# Surrogate-model predictions for possibly hypothetical materials (not first-principles results)

We ran ML-r²SCAN+rVV10 on amorphous Si69Co23Mg8 oxide (remark: a learned potential made the glass) and found that its energy of formation is -2.77 eV per atom.

We ran ML-r2SCAN meta-GGA on Bi3 Mn5 Sr1 (Cmcm, no. 63) and found that its plasma energy is 1.76 eV.

When Be1 Cs1 F6 Gd1(100) (P21/m, no. 11) (from the bulk band edges) is calculated with ML-r2SCAN meta-GGA, the IP is 7.86 eV.

When Sc2NiCu (Pm-3m) is calculated with ML-r2SCAN meta-GGA, the G is 44.6 GPa.

When amorphous 71.4SiO2·26.5TiO2·2Al2O3 is calculated with ML-r²SCAN+rVV10 (remark: a learned potential made the glass), the energy of formation is -3.04 eV per atom.

We ran ML-r2SCAN meta-GGA on Zr2Zn2NiPt3 (Pmmm) and found that its G is 59 GPa.

When AgLaPd2F8 (I422) is calculated with ML-r2SCAN meta-GGA, the electron band mass is 3.6 m_e.

We ran ML-r2SCAN meta-GGA on Cl1 H4 N1 (P4/nmm, no. 129) and found that its K0 is 25.6 GPa.

We ran ML-r2SCAN meta-GGA on Ba2 O27 Si9 Sr4 (C2/m, no. 12) and found that its G is 33.5 GPa.

When a film of cubic ZnS(100) on InNbO4(11-1) is calculated with ML-r²SCAN+rVV10 with HSE06 band edges, the VBO (ZnS relative to InNbO4) is 2.22 eV.

When Al6 Ir1 Si1 (Pm-3, no. 200) is calculated with ML-r2SCAN meta-GGA, the G is 52 GPa.

When C7H15ClN2O (P21) is calculated with ML-HSE06 hybrid DFT, the predicted bandgap energy is 6.47 eV.

We ran an ML model of the study of adsorption in HSE06+D4 (starting from r²SCAN+rVV10's structures) on Ca1 O6 Ra2 Re1(210) (Fm-3m, no. 225) and found that its ΔE_ads of O (HSE06-D4) is -0.52 eV.

We ran ML-r²SCAN+rVV10 on Ag2 Cl6 In1 Na1 (R3, no. 146) and found that its hole mass is 3.7 m_e.

We ran ML-r²SCAN+rVV10 on a Na(110)/LiCl(110) stack (remark: this method failed a lab check) and found that its ideal work of separation is 0.27 J/m².

We ran ML-r2SCAN meta-GGA on Cu1 Dy2 Mg1 O5 (C2, no. 5) and found that its electron band mass is 4.6 m_e.

When Ba2 Bi2 P1 Ti2 (I4/mmm, no. 139) is calculated with ML-r²SCAN+rVV10, the predicted bandgap energy is 0.00 eV.

We ran ML-r2SCAN meta-GGA on Ti68Si14B18 glass (remark: a learned potential made the glass; the modulus is about 15% above a fully relaxed glass's) and found that its Young's modulus is 150 GPa.

We ran ML-r²SCAN+rVV10 with HSE06 band edges on I4/mmm Ba4Sb2O(101) on Fm-3m PbTe(110), fit 2 and found that its VBO (Ba4Sb2O relative to PbTe) is 0.46 eV.

When amorphous 37Ta2O5·39.7MgO·23.3ZrO2 is calculated with ML-r²SCAN with HSE06's shift (remark: a learned potential made the glass; this method failed a lab check), the predicted optical band gap Eg from the Tauc plot is 4.88 eV.

We ran ML-r²SCAN+rVV10 on BP(100) on top of TiO2(110) [P42/mnm] (remark: this method failed a lab check) and found that its ideal work of separation is 1.52 J/m².

We ran ML-r2SCAN meta-GGA on Al3 O12 Pb1 Ru3 (C2/m, no. 12) and found that its electronic dielectric constant is 10.6.

We ran ML-r2SCAN meta-GGA on crystalline WZrC2 on an a-HfO2 substrate, with 7 O/nm² at the interface (remark: a learned potential made the glass; this method failed a lab check) and found that its EWF is 4.02 eV.

We ran ML-r²SCAN+rVV10 on the (010) surface of PF3 (Pnma) and found that its surface energy per unit area is 0.08 J/m².